Approximate values from a learned model for possibly hypothetical materials (not simulated directly):

ML-r²SCAN run on Ni7GeSb2 (I4/mmm) finished: free-carrier plasma frequency = 4.0 eV
ML-r2SCAN+rVV10 run on barium tantalum sulfide (Ba3Ta2S8) (R-3m, no. 166) finished: shear elastic modulus = 15 GPa